Neural-network predictions (not calculations):

Within an ML model of the study of a defect (r²SCAN, against HSE06's band edges), a Cl_O center in MoSnZrSr2O9 in C222, #21 (remark: further charges may be stable) is found to have a mid-gap defect formation energy in the most favourable chemical-potential limit of 0.43 eV.
Cl on Te's site in GeSb6Te10 in R-3m (in the growth that favours it most) was studied in ML-r²SCAN+rVV10 with HSE06 band edges (remark: further charges may be stable), where its formation energy with the Fermi level at midgap equals 0.76 eV.
Within an ML model of the study of a defect (r²SCAN, against HSE06's band edges), a Ni_O center in silver gold aluminum oxide AgAuAl2O4 in P-6m2, #187 (remark: further charges may be stable) is found to have a mid-gap defect formation energy in the most favourable chemical-potential limit of 5.90 eV.
A N_O center in Na2RbBO3 in Pmmn, #59 (growth conditions most conducive to defect formation) was studied in ML-r²SCAN with HSE06 band edges (remark: further charges may be stable), where its formation energy with the Fermi level at midgap equals 1.45 eV.
Within ML-r²SCAN+rVV10 with HSE06 band edges, Si on Ta's site in Cu3TaTe4 in P-43m (in the growth that favours it most) (remark: further charges may be stable) is found to have a formation energy with the Fermi level at midgap of 0.40 eV.
A Fe_Ge center in Ge in Fd-3m, #227 (growth conditions most conducive to defect formation) was studied in ML-r²SCAN with HSE06 band edges (remark: further charges may be stable), where its formation energy with the Fermi level at midgap equals 2.01 eV.
Within an ML model of the study of a defect (r²SCAN+rVV10, against HSE06's band edges, with one trapped carrier's self-interaction removed), a H_i center in potassium sodium indium iodide K3Na2In4I9 in Immm, #71 (remark: further charges may be stable) is found to have a mid-gap defect formation energy in the most favourable chemical-potential limit of 1.59 eV.
Within ML-r²SCAN with HSE06 band edges, a Cl_O center in holmium tantalum oxide HoTaO4 in C2/c, #15 (growth conditions most conducive to defect formation) (remark: further charges may be stable) is found to have a formation energy with the Fermi level at midgap of 1.30 eV.
Within ML-r²SCAN+rVV10 with HSE06 band edges, a V_In center in In2TeSe4 in C2, #5 (growth conditions most conducive to defect formation) (remark: further charges may be stable) is found to have a formation energy with the Fermi level at midgap of 1.08 eV.
Se vacancy in HfW2Se8 in C2/c (in the growth that favours it most) was studied in ML-r²SCAN with HSE06 band edges (remark: further charges may be stable), where its formation energy with the Fermi level at midgap equals 1.62 eV.
Interstitial Ca in CaGa2C2 in I4/mcm (in the growth that favours it most) was studied in ML-r²SCAN with HSE06 band edges (remark: further charges may be stable), where its formation energy with the Fermi level at midgap equals 4.23 eV.
A Mn_i center in ordered Cs0.5Li0.5BC7 in Amm2, #38 was studied in an ML model of the study of a defect (r²SCAN, against HSE06's band edges, with one trapped carrier's self-interaction removed) (remark: further charges may be stable), where its mid-gap defect formation energy in the most favourable chemical-potential limit equals 2.86 eV.